an ML model of a dielectric-dependent hybrid with spin–orbit coupling gives K0.5Na0.5NbO3/PbSnO3 on BaTiO3(001) (remark: this method failed a lab check) a valence band discontinuity ΔE_v (positive if higher in K₀.₅Na₀.₅NbO₃) of -0.4 eV. an ML model of a dielectric-dependent hybrid with spin–orbit coupling gives the CaSnO₃–Ag₀.₅K₀.₅TaO₃ heterointerface, strained to SrTiO₃ (001) (remark: this method failed a lab check) a valence band discontinuity ΔE_v (positive if higher in CaSnO₃) of -1.0 eV. an ML model of a dielectric-dependent hybrid with spin–orbit coupling predicts that the β-Ga₁.₂₅Al₀.₇₅O₃–β-Ga₀.₇₅Al₁.₂₅O₃ heterointerface, strained to β-AlIn₀.₂₅Ga₀.₇₅O₃ (−201) (remark: this method failed a lab check) has a valence band discontinuity ΔE_v (positive if higher in β-Al₀.₇₅Ga₁.₂₅O₃) of 0.2 eV. an ML model of a dielectric-dependent hybrid with spin–orbit coupling predicts that the YSc₀.₅Al₀.₅O₃–PbSnO₃ heterointerface, strained to KTaO₃ (001) (remark: this method failed a lab check) has a valence band discontinuity ΔE_v (positive if higher in YAl₀.₅Sc₀.₅O₃) of -0.6 eV.